formula	theory	remark	result
crystalline Nb3YC4/amorphous Al2O3 interface, interfacial oxygen 7 nm⁻²	ML-DFT-r2SCAN	a learned potential made the glass	rigid work of separation 2.1 J/m2
MgTiO3(0001) (R-3)/SiS2(100) (Ibam) stack, coincidence cell 2	ML-r2SCAN+rVV10 with HSE06 band edges	-	valence band step from SiS2 to MgTiO3 0.7 eV